Approximate values from a learned model for materials that may not exist.

ML-HSE06+D3 gives NaGeP (#160) an estimated band gap of 1.22 eV.
ML-HSE06 gives calcium molybdenum oxide (#141) an estimated band gap of 5.26 eV.